A fitted model's guesses for materials that may not exist (not first-principles results).

CeSeBr [P2$_{1}$/c] by ML-r²SCAN+rVV10 -> estimated direct band gap 0.95 eV